# Neural-network predictions for real and hypothetical materials (not first-principles results)

Task: estimate the ML-DFT (r2SCAN) result for Zr3IrAu5 (space group No. 107).
Answer: electronic DOS g(EF) 0.41 per eV per atom

Q: What does ML-DFT (r2SCAN) give for Y2Ta7FeCo2W (space group No. 156)?
A: The electronic DOS g(EF) is 0.8 per eV per atom.

Task: estimate the ML-DFT (r2SCAN) result for MnCu3 (space group No. 194).
Answer: electronic DOS g(EF) 0.39 per eV per atom

Task: estimate the ML-DFT (r2SCAN) result for SrIn5Co2Ni2Pt9 (space group No. 11).
Answer: electronic DOS g(EF) 0.45 per eV per atom

Task: estimate the ML-DFT (r2SCAN) result for Sr2Pd4GeHf3 (space group No. 115).
Answer: electronic DOS g(EF) 0.60 per eV per atom

Q: What does ML-DFT (r2SCAN) give for Sr2Tl9Cd3Pd5Rh3 (space group P4/mmm)?
A: The electronic DOS g(EF) is 0.42 per eV per atom.

Task: estimate the ML-DFT (r2SCAN) result for Ca2Ir3Al (space group No. 166).
Answer: electronic DOS g(EF) 0.6 per eV per atom

Q: What does ML-DFT (r2SCAN) give for SmMgHRuPt (space group No. 8)?
A: The electronic DOS g(EF) is 0.30 per eV per atom.

Q: What does ML-DFT (PBEsol) give for Sc3HfPt4 (space group Pmmm)?
A: The electronic DOS g(EF) is 0.6 per eV per atom.

Q: What does ML-DFT (r2SCAN) give for Mg5NbZn6 (space group No. 71)?
A: The electronic DOS g(EF) is 0.35 per eV per atom.

Task: estimate the ML-DFT (r2SCAN) result for Rh2PtGe (space group No. 63).
Answer: electronic DOS g(EF) 0.8 per eV per atom

Q: What does ML-r2SCAN+rVV10 give for Pa14Cu6NTe7Ni7 (space group No. 150)?
A: The electronic DOS g(EF) is 0.7 per eV per atom.

Task: estimate the ML-DFT (r2SCAN) result for Mn3Al6Zn2Co12Cu (space group No. 42).
Answer: electronic DOS g(EF) 0.40 per eV per atom

Task: estimate the ML-rev-vdW-DF2 result for Ni5S2 (space group No. 139).
Answer: electronic DOS g(EF) 0.8 per eV per atom

Q: What does ML-DFT (r2SCAN) give for Ta5Mn4Sn (space group No. 123)?
A: The electronic DOS g(EF) is 0.38 per eV per atom.

Task: estimate the ML-DFT (r2SCAN) result for Rh2Ru2Al (space group Immm).
Answer: electronic DOS g(EF) 0.8 per eV per atom

Task: estimate the ML-DFT (r2SCAN) result for ZrCuBaAl (space group P63mc).
Answer: electronic DOS g(EF) 0.7 per eV per atom

Task: estimate the ML-DFT (r2SCAN) result for Ni3Cu2Te8 (space group C2/m).
Answer: electronic DOS g(EF) 0.52 per eV per atom

Task: estimate the ML-r2SCAN+rVV10 result for PtZn3Si3 (space group No. 11).
Answer: electronic DOS g(EF) 0.19 per eV per atom

Task: estimate the ML-DFT (r2SCAN) result for Cr5Ga10Ag2Au3 (space group Pm).
Answer: electronic DOS g(EF) 0.30 per eV per atom

Q: What does ML-r2SCAN+rVV10 give for ordered Ba1.5Ca0.5Pt (space group No. 12)?
A: The electronic DOS g(EF) is 0.42 per eV per atom.

Task: estimate the ML-DFT (r2SCAN) result for YMn8In2Si4Rh15 (space group No. 9).
Answer: electronic DOS g(EF) 0.27 per eV per atom

Task: estimate the ML-DFT (r2SCAN) result for Ce2Al (space group No. 194).
Answer: electronic DOS g(EF) 1.4 per eV per atom

Q: What does ML-DFT (r2SCAN) give for RhPd2 (space group No. 194)?
A: The electronic DOS g(EF) is 1.3 per eV per atom.